Estimates, from a fitted model

For each compound: ML-estimated volume per atom [Å³ per atom]; ML-estimated heat of formation [eV/at.]; ML-estimated Debye temperature [kelvins]
SnB2Pd2 | 13.00 -0.28 306
KAl9Ni2 | 17.86 -0.29 441
Si0.7Ge0.3H | 16.83 0.08 361
LuBr3 | 33.2 -2.12 136
KTbGeO4 | 15.49 -2.79 371
InAsS5H5N | 16.83 -0.30 218
H8PdC3BrO | 10.95 -0.27 219
AlTlTa5 | 18.13 -0.06 254